Rough figures, taken from calculations and perturbed at random

orthorhombic HfO2 (Pca2_1, No. 29), Si_Hf-N_O pair by approximate HSE06 (remark: N_O–Si_Hf(-6) may not be converged; some electrons of N_O–Si_Hf(-6) may be the host's own) → complex binding energy for N_O (q = -1) + Si_Hf (q = -2) + 3 e⁻ → (N_O-Si_Hf) (q = -6) (> 0 is attractive) 0.57 eV
monoclinic ZrO2 (P2_1/c, No. 14), H_i-C_O pair by approximate HSE06 → complex binding energy for C_O (q = -2) + H_i (q = +1) → (C_O-H_i) (q = -1) (> 0 is attractive) 1.19 eV
diamond-cubic Ge (Fd-3m), interstitial H next to interstitial H by approximate HSE06 → complex binding energy for neutral pair from neutral constituents (> 0 is attractive) 2.18 eV
hafnon (HfSiO4), P_Si-N_O pair by approximate HSE06 → complex binding energy for N_O (q = 0) + P_Si (q = +1) → (N_O-P_Si) (q = +1) (> 0 is attractive) 0.78 eV
α-quartz SiO2 (P3221), N on O's site next to N on O's site by approximate HSE06 (remark: the host may rearrange around N_O–N_O(+3); N_O–N_O(+3) may not be converged) → complex binding energy for Fermi level at the valence band maximum (> 0 is attractive) 2.71 eV
monoclinic ordered Hf0.5Zr0.5O2 (Pc, No. 7), N_O-La_Zr pair, atomically ordered alloy by approximate HSE06 → complex binding energy for La_Zr (q = -1) + N_O (q = +2) → (La_Zr-N_O) (q = +1) (> 0 is attractive) 0.45 eV
monoclinic InGaZnO4 (P2/m, No. 10), Zn_Ga-Li_Zn pair, atomically ordered alloy by approximate HSE06 → complex binding energy for Li_Zn (q = -1) + Zn_Ga (q = -1) → (Li_Zn-Zn_Ga) (q = -2) (> 0 is attractive) -0.46 eV
β-Ga2O3, V_O-Ge_Ga pair by approximate HSE06 (remark: Ge_Ga–v_O(+3) has rearranged away from the named sites) → complex binding energy for Ge_Ga (q = +1) + V_O (q = +2) → (Ge_Ga-V_O) (q = +3) (> 0 is attractive) -0.6 eV
diamond cubic Si, N_Si-In_Si pair by approximate HSE06 → complex binding energy for neutral pair from neutral constituents (> 0 is attractive) 2.26 eV
bixbyite In2O3, Zr_In-Zr_In pair by approximate HSE06 → complex binding energy for Zr_In (q = +1) + Zr_In (q = +1) → (Zr_In-Zr_In) (q = +2) (> 0 is attractive) 0.05 eV
sapphire (Al2O3), V_Al-Cl_O pair by approximate HSE06 (remark: Cl_O–v_Al can rearrange into a lower defect; v_Al can rearrange into a lower defect) → complex binding energy for Cl_O (q = +1) + V_Al (q = -2) → (Cl_O-V_Al) (q = -1) (> 0 is attractive) 3.39 eV
w-AlN, V_N-Ge_Al pair by approximate HSE06 → complex binding energy for Ge_Al (q = +1) + V_N (q = -1) → (Ge_Al-V_N) (q = 0) (> 0 is attractive) 2.61 eV